Surrogate-model predictions

4H-SiC, silicon vacancy paired with a nickel atom at an interstitial site | ML-estimated HSE06 (remark: shallow levels aren't counted) | E(-2/-3) − E_VBM: 3.09 eV